Predictions of a model fitted to DFT (not calculations)

When Ag2SbBS4 [Pmn21] is calculated with ML-r2SCAN+rVV10, the shear modulus is 17.6 GPa. When SiPTeSe glass (atomic ratio Si:P:Te:Se = 6:40:13:41) is calculated with an ML model of a learned potential, the density is 3.86 g/cm³.